Estimated by a model fitted to DFT

compound, symmetry, system, theory, remark, result
rhombohedral LaAlO3, R-3c, Li on Al's site next to Si on Al's site, ML-HSE06, -, neutral binding energy 4.86 eV
zinc-blende GaP, -, K on the Ga site beside Ga on the P site, estimated HSE06, shallow levels aren't counted, transition level below conduction band (0/-1) 1.33 eV
MgO, Fm-3m, Sc_Mg substitutional defect next to a single Cr interstitial, surrogate HSE06, shallow levels aren't counted, E(+2/+1) − E_VBM 4.29 eV
silicon, -, copper in place of one silicon atom next to zinc replacing a silicon atom, ML-HSE06, shallow levels aren't counted, ε(-1/-2) referenced to the valence band edge 0.98 eV
4H-SiC, -, O on the C sublattice paired with Sb at a site normally held by C at nearest-neighbour distance, estimated HSE06, shallow levels aren't counted, transition level above valence band (+3/+1) 1.28 eV
cubic Y2O3, Ia-3, Ga on Y's site next to Ge on Y's site, surrogate HSE06, -, "energy lowering upon pairing, Ga_Y(+1) + Ge_Y(+1) → Ga_Y–Ge_Y(+2) 0.52 eV"
zinc-blende BAs, -, I on As's site next to Sc on B's site, ML-estimated HSE06, -, binding energy (positive if they attract) (I_As(0) + Sc_B(0) → I_As–Sc_B(0)) 0.41 eV
HfZrO4, Pc, "Mg on the Hf sublattice immediately neighbouring Fe substituting for Hf, an ordered alloy", surrogate HSE06, shallow levels aren't counted, ε(-4/-5) referenced to the valence band edge 5.58 eV
GeO2, P42/mnm, "interstitial S in charge state +2, rutile", ML-estimated HSE06, -, migration barrier 1.51 eV
TiO2, I41/amd, "+1 state of Cl_O bound to a nearest-neighbour O vacancy, anatase", ML-estimated HSE06, -, migration enthalpy 2.87 eV
GaAs, F-43m, "iron migration by the interstitial mechanism, zinc-blende, charge 0", ML-r2SCAN, -, energy barrier for diffusion (excluding formation) 0.55 eV
α-Al2O3, R-3c, complex of P occupying one Al site and an interstitial Cl atom at nearest-neighbour separation, surrogate HSE06, -, pair binding energy at total charge -1 1.58 eV